Surrogate-model predictions

monoclinic Pd<sub>5</sub>B<sub>2</sub>(100) on cubic SiGe(110) was studied in ML-predicted r2SCAN+rVV10 (remark: this method failed a lab check: work of separation), where its separation work equals 2.77 J m⁻².

Within ML-predicted r2SCAN+rVV10, Y(0001) on Al-terminated Ti<sub>2</sub>AlC(0001) (remark: this method has passed no lab check, and failed one on pairs that react) is found to have an ideal work of separation (W<sub>sep</sub>) of 2.67 J m⁻².